Machine-learning estimates, not calculations

Q: What does surrogate r2SCAN meta-GGA give for interstitial vanadium diffusion in CaF₂ [Fm3̄m] (fluorite-type, 3+ charge state)?
A: The migration barrier is 2.04 eV.

Q: What does ML-predicted HSE06 give for a Sc_Zr substitution next to interstitial chromium in HfZrO4 [Pc] (an ordered alloy)?
A: The neutral binding energy is 3.48 eV.

Task: estimate the surrogate HSE06 result for the Cd_Zr-Si_O complex in monoclinic ZrO2 [P21/c].
Answer: reaction energy gain for Cd_Zr(-2) + Si_O(+2) → Cd_Zr–Si_O(0) 2.13 eV

Task: estimate the surrogate HSE06 result for the Ga_C-N_C pair in 4H-SiC.
Answer: binding energy (positive if they attract) (Fermi level at mid-gap) 0.72 eV

Q: What does ML-predicted HSE06 give for a nearest-neighbor pair of a H interstitial and interstitial Be in wurtzite AlN (remark: shallow levels aren't counted)?
A: The +1/-1 thermodynamic level (from VBM) is 4.77 eV.

Q: What does surrogate HSE06 give for the H_i defect with the Cr interstitial as its nearest neighbour in α-Al2O3?
A: The energy gain upon Cr_i(+1) + H_i(-1) → Cr_i–H_i(0) is 1.82 eV.

Task: estimate the ML-predicted HSE06 result for the B_Sn substitutional defect as a nearest neighbour of O on the Sn sublattice in rutile SnO2.
Answer: energy lowering upon pairing, B_Sn(0) + O_Sn(+1) → B_Sn–O_Sn(+1) 1.84 eV

Task: estimate the surrogate HSE06 result for Hf in place of one Ga atom next to a Ta_Ga substitution in wurtzite GaN [P63mc].
Answer: binding energy (positive if they attract) (Hf_Ga(+1) + Ta_Ga(0) → Hf_Ga–Ta_Ga(+1)) 0.39 eV

Task: estimate the ML-HSE06 result for the B-on-Ga substitution paired with the Mo-on-Ga substitution at nearest-neighbour distance in monoclinic Ga2O3.
Answer: energy gain upon B_Ga(0) + Mo_Ga(+3) → B_Ga–Mo_Ga(+3) 0.39 eV

Task: estimate the ML-HSE06 result for Se at an O site paired with a Ti atom occupying a Hf site in monoclinic HfO2.
Answer: binding energy of the pair in charge state +6 1.13 eV

Q: What does estimated HSE06 give for S at a N site beside C replacing a Si atom in beta-Si3N4 (remark: shallow levels aren't counted)?
A: The transition level above valence band (+1/0) is 3.13 eV.

Q: What does estimated HSE06 give for a nearest-neighbor pair of interstitial F and Ca on the Si site in quartz (SiO2) [P3221] (remark: shallow levels aren't counted)?
A: The position of the -2/-3 level above the VBM is 4.45 eV.